A machine-learned model estimated all of the following values to approximate the stated functional; they are not calculations or measurements. Some random noise has been added.

In this work, the binding energy of the complex for neutral pair from neutral constituents (positive = bound) for F incorporated on the O sublattice paired with the Ti interstitial (F(O)–Tiᵢ) in alpha-Al₂O₃ at the estimated HSE level is about -0.8 eV.
For the Sc(0001)/Si<sub>2</sub>N<sub>2</sub>O(110) boundary decorated with 8.9e14 oxygen atoms per square centimetre (remark: this method failed its lab check), the interfacial work of separation (both surfaces relaxed, impurity retained by the one that binds it more strongly) expected from estimated r²SCAN+rVV10 is about 2.6 J/m^2.
Going by estimated HSE, the complex binding energy (neutral defects, positive if bound) for a hafnium vacancy defect neighboring iron at the hafnium position in monoclinic ordered Hf0.5Zr0.5O2 (Pc, ordered alloy structure) should be about 1.17 eV.
For antimony substituting for Si placed at the VCoSi-on-SiGe(110) interface (remark: an idealized interface), the segregation energy per atom (most stable interface position minus a position inside the semiconductor) expected from estimated r²SCAN is -1.2 eV.
We report the estimated HSE binding energy (positive if they attract) (between neutral defects) for an Y–P defect pair (YSi–PSi) in beta-trisilicon tetranitride as about 5.3 eV.
With exchange and correlation described by estimated r²SCAN+rVV10, the separation energy per unit area (after relaxation, impurity kept on the side that minimizes the energy) for the interface between TiAl(101) and Hf-terminated SrHfO<sub>3</sub>(101) containing sulfur at an areal density of 6.0 nm^-2 (remark: this method failed a lab check: a work of adhesion's change between two substrates) is 0.9 J/m^2.
For a ruthenium–niobium defect pair (Ruᵢ–Nbᵢ) in cubic calcium difluoride (Fm3̄m), we find the estimated HSE binding energy (positive if they attract) (between neutral defects) to be 1.1 eV.
Method: estimated r²SCAN; property: segregation energy (dopant energy at the best interface site minus that inside the semiconductor); structure: manganese at an interstitial site at the junction of Sr and Si(111) (remark: an idealized interface); value: -0.7 eV.
The short answer is that the estimated r²SCAN+rVV10 relaxed film-substrate work of separation for the Os(0001)-on-Ta<sub>2</sub>C(01-12) interface carrying nitrogen at a dose of 6.6e14 cm^-2 (remark: this method has passed no lab check, and failed one on pairs that react) is 3.2 J/m^2.
Property: binding energy (positive if they attract) (between neutral defects); system: a complex of substitutional Sr on the Si site and substitutional Pd on the Si site in zincblende Si₀.₅Ge₀.₅ (ordered alloy structure); estimated HSE value: 0.9 eV.
Within estimated r²SCAN+rVV10, the separation energy per unit area (after relaxation, impurity kept on the side that minimizes the energy) for TiN(001) on MoB(112) with 5.2e14 atoms/cm² of fluorine between them (remark: this method has passed no lab check, and failed one on pairs that react) comes to 0.9 J/m^2.
Result for the Mo_i-Zn_Zr complex in zircon (ZrSiO4), estimated HSE level, pair binding energy (positive means attraction) for neutral defects: 6.6 eV.
Note that the estimated r²SCAN dopant segregation energy (best interface site relative to the semiconductor interior, negative if the interface is preferred) for a single tungsten interstitial at the Ge(110) face beneath a layer of Rh (remark: an idealized interface) is -4.03 eV.
Using estimated r²SCAN, we find that the interface segregation energy (referenced to the dopant inside the semiconductor, negative if the best interface site attracts it) for interstitial niobium at the buried interface of Er-covered Si(110) (remark: an idealized interface) is about -3.0 eV.
